Output of a DFT surrogate for possibly hypothetical materials:

ML-HSE06 gives NaORbSe (space group P4/nmm) an electronic polarisability of 9.6 Å³ per formula unit.
ML-r2SCAN predicts that B3BaLiO6 (space group Cc) has a refractive index of 1.629.
ML-r2SCAN+rVV10 predicts that InPS4 (space group I-4) (at 300 K) has a lattice thermal conductivity (c) of 4.2 W/(m K).
ML-r2SCAN predicts that the Sc-Zn-Au compound ScZn5Au6 (space group Cmmm) has a reflectance (550 nm) of 71.3 %.